Estimates for ideal, clean interfaces

{"compound": "Bi₂Te₃(0001)/cubic C(111)", "method": "surrogate r2SCAN+rVV10", "work of separation [J/m²]": 1.2}
{"compound": "Fm-3m BaF2(111) on R-3m YOF(0001)", "method": "surrogate r2SCAN+rVV10", "work of separation [J/m²]": 0.5}
{"compound": "P63/mmc Ti(10-11) on Pm-3m LaZn(111)", "method": "surrogate r2SCAN+rVV10", "work of separation [J/m²]": 2.7}
{"compound": "Pm-3n Nb3Sn(110) on Fd-3m MgIn2S4(100)", "method": "surrogate r2SCAN+rVV10", "remark": "this method failed a lab check: work of separation", "work of separation [J/m²]": 3.1}
{"compound": "PbF₂(111)/Te(10-10)", "method": "surrogate r2SCAN+rVV10", "work of separation [J/m²]": 0.2}
{"compound": "Cmcm YGe(001) on P6/mmm BaAg5(11-21)", "method": "surrogate r2SCAN+rVV10", "work of separation [J/m²]": 1.6}
{"compound": "orthorhombic perovskite-type YAlO₃(001)–Ag(001) interface", "method": "surrogate r2SCAN+rVV10", "remark": "this method failed a lab check: a work of adhesion's change between two substrates", "work of separation [J/m²]": 0.9}
{"compound": "Ag(111)/PdHg(101)", "method": "surrogate r2SCAN+rVV10", "work of separation [J/m²]": 2.3}
{"compound": "ScSi(010)/BiCuS₂(100)", "method": "surrogate r2SCAN+rVV10", "remark": "this method failed a lab check: work of separation", "work of separation [J/m²]": 2}
{"compound": "Nb₂Se₃(10-1)/Pb(110)", "method": "surrogate r2SCAN+rVV10", "work of separation [J/m²]": 0.6}
{"compound": "Th(111)/La₂BiO₂(103)", "method": "surrogate r2SCAN+rVV10", "work of separation [J/m²]": 1.6}
{"compound": "LaRu₂(110)/hexagonal MoS₂(0001)", "method": "surrogate r2SCAN+rVV10", "remark": "this method failed a lab check: work of separation", "work of separation [J/m²]": 1.6}
{"compound": "YB₄(001)/ScN(100)", "method": "surrogate r2SCAN+rVV10", "remark": "this method failed a lab check: work of separation", "work of separation [J/m²]": 2.7}
{"compound": "NiB(111)/cubic C(100)", "method": "surrogate r2SCAN+rVV10", "remark": "this method failed a lab check: work of separation", "work of separation [J/m²]": 3.2}
{"compound": "K₃AuO(110)/LiZnN(110)", "method": "surrogate r2SCAN+rVV10", "work of separation [J/m²]": 1}
{"compound": "Pt₂Ge(11-21)/NbP(101)", "method": "surrogate r2SCAN+rVV10", "work of separation [J/m²]": 3.2}
{"compound": "ErSb(100)/Hf₂Te(001)", "method": "surrogate r2SCAN+rVV10", "work of separation [J/m²]": 0.9}
{"compound": "Nb₅Se₄(100)/Ni₃Si(110)", "method": "surrogate r2SCAN+rVV10", "work of separation [J/m²]": 2.3}
{"compound": "In₆S₇(101)/SrTiO₃(110)", "method": "surrogate r2SCAN+rVV10", "work of separation [J/m²]": 0.6}
{"compound": "Pbam Ru5Si3(010) on P63/mmc NbSe2(0001)", "method": "surrogate r2SCAN+rVV10", "work of separation [J/m²]": 1.5}
{"compound": "NiAs(10-10)/ZrS₃(001)", "method": "surrogate r2SCAN+rVV10", "remark": "this method failed a lab check: work of separation", "work of separation [J/m²]": 0.3}
{"compound": "LuPd(100)/Rb₂PtCl₆(100)", "method": "surrogate r2SCAN+rVV10", "remark": "this method failed a lab check: work of separation", "work of separation [J/m²]": 1.9}
{"compound": "Ru(10-10)/Cr₃C₂(101)", "method": "surrogate r2SCAN+rVV10", "work of separation [J/m²]": 5.5}
{"compound": "PtP₂(100)/KNbO₃(100)", "method": "surrogate r2SCAN+rVV10", "work of separation [J/m²]": 0.4}
{"compound": "NbSe₂(0001)/CoSi(100)", "method": "surrogate r2SCAN+rVV10", "work of separation [J/m²]": 1.4}
{"compound": "fluorite-type CoSi₂(111)–Pt(001) interface", "method": "surrogate r2SCAN+rVV10", "remark": "this method has passed no lab check, and failed one on pairs that react", "work of separation [J/m²]": 4.6}
{"compound": "SrPd₂(111)/LaRhO₃(110)", "method": "surrogate r2SCAN+rVV10", "remark": "this method failed a lab check: work of separation", "work of separation [J/m²]": 2.7}
{"compound": "Zn(0001)/YSi(001)", "method": "surrogate r2SCAN+rVV10", "work of separation [J/m²]": 1.7}
{"compound": "HfIr₃(100)/ScAuSn(100)", "method": "surrogate r2SCAN+rVV10", "remark": "this method failed a lab check: work of separation", "work of separation [J/m²]": 4.2}
{"compound": "Co₂FeAl(100)/Pt(100)", "method": "surrogate r2SCAN+rVV10", "work of separation [J/m²]": 6}
{"compound": "V₃S(101)/LaB₆(111)", "method": "surrogate r2SCAN+rVV10", "work of separation [J/m²]": 2.6}
{"compound": "R3m MoS2(0001) on C2/c Bi2Se3O10(100)", "method": "surrogate r2SCAN+rVV10", "work of separation [J/m²]": 0.2}